# Machine-learning estimates for materials that may not exist (not simulated directly)

Compound  Symmetry  Case  Method  Remark  Result
RbMn2S4  P2/m  (11-1) slab  ML-r2SCAN meta-GGA  -  surface energy 0.24 J m⁻²
In0.25Al0.0625Ga0.6875Sb/In0.875Al0.125As0.75Sb0.25 heterojunction on GaSb(001)  -  -  ML-HSE06 with spin–orbit coupling  this method failed a lab check  conduction band offset of the second layer with respect to the first layer -0.65 eV